crystal; symmetry; case; method; remark; result
VCoPt2; P4/mmm; neutral vacant Co site, at the Co-rich extreme; ML-r2SCAN meta-GGA; -; formation enthalpy 1.4 eV
Zr2Co2SnTe; P-4m2; -; ML-r2SCAN meta-GGA; without LO-TO splitting; maximum zone-center phonon frequency (no LO-TO splitting) 250 cm-1